Machine-learning estimates, not calculations

Formula, Method, Remark, Work of separation [J/m²]
CaTiO3(100)/Ta(110) interface, ML-r2SCAN+rVV10, this method failed a lab check: a work of adhesion's change between two substrates, 2.12
cubic ScPt3(100)/cubic ScSb(100), ML-r2SCAN+rVV10, -, 3.1
R-3m Ba2NF(01-12) on P-4m2 AlInP2(100) [zincblende (110)], ML-r2SCAN+rVV10, -, 0.45
cubic Au(110)/rhombohedral RbHoS2(0001), ML-r2SCAN+rVV10, this method failed a lab check: work of separation, 0.4
hexagonal Hf5Si3(10-10)/cubic YPt2(100), ML-r2SCAN+rVV10, -, 3.64
hexagonal Ru(10-10)/hexagonal LaSeF(0001), ML-r2SCAN+rVV10, this method failed a lab check: work of separation, 1.23
Fd-3m LaRh2(110) on I4/mmm NbPd3(112), ML-r2SCAN+rVV10, -, 3.39
P42/mnm TiO2(101) on P42/nmc HfO2(001), ML-r2SCAN+rVV10, -, 1.87